| Formula | Symmetry | System | Method | Surface energy γ [J/m²] |
|---|---|---|---|---|
| orthorhombic Al10Zn2Cr3Ir2Rh12 | Immm | (001) surface | ML-r²SCAN | 2.14 |
| Sr4Sn2Ta2O13 | Imm2 | (011) surface | ML-r²SCAN | 1.36 |
| orthorhombic PbBa5O4(BO3)2 | Pnma | (111) surface | ML-r²SCAN | 0.71 |
| LaNi3Ga2 | P6/mmm | (0001) surface | ML-r²SCAN | 1.53 |
| cubic TaMn6Zn | Fm-3m | (210) surface | ML-r²SCAN | 1.93 |
| monoclinic As2O5 | C2/c | (331) surface | ML-r²SCAN | 0.74 |
| orthorhombic Rb2GaGe4As7 | Pmn2_1 | (100) surface | ML-r²SCAN+rVV10 | 0.41 |
| tetragonal AcPSe | I4mm | (100) surface | ML-r²SCAN | 0.59 |
| orthorhombic LiAl7O2N6 | Pmc2_1 | (110) surface | ML-r²SCAN+rVV10 | 2.27 |
| tetragonal Sc2SnTe | I4_1/amd | (101) surface | ML-r²SCAN+rVV10 | 0.90 |
| trigonal Ca2TiPd3 | P-3m1 | (10-10) surface | ML-r²SCAN | 0.93 |
| monoclinic Zn3In4S9 | C2 | (100) surface | ML-r²SCAN+rVV10 | 0.70 |
| Li2CoO3 | Fddd | (013) surface | ML-r²SCAN+U | 1.12 |
| RbBaPdVO6 | R3m | (11-20) surface | ML-r²SCAN+rVV10 | 0.92 |
| BeY3N4 | P-43m | (331) surface | ML-r²SCAN | 0.95 |
| Ag2Se | P212121 | (101) surface | ML-r²SCAN | 0.37 |
| trigonal HI | P-3m1 | (01-13) surface | ML-r²SCAN+rVV10 | 0.12 |
| orthorhombic Nb3B4 | Immm | (150) surface | ML-r²SCAN | 3.08 |
| tetragonal Na2BeGeSe4 | I-42m | (110) surface | ML-r²SCAN+rVV10 | 0.42 |
| rhombohedral Cs2Sc2SeS3 | R-3m | (10-11) surface | ML-r²SCAN+rVV10 | 0.54 |
| triclinic NaAg15Ga16Se24S8 | P1 | (110) surface | ML-r²SCAN | 0.37 |
| tetragonal MgZnSi2As4 | I-4 | (121) surface | ML-r²SCAN | 0.78 |
| triclinic Er16Nb15O44(AsO4) | P-1 | (112) surface | ML-r²SCAN+U | 1.39 |
| Mg2TiO4 | P63cm | (0001) surface | ML-r²SCAN | 1.22 |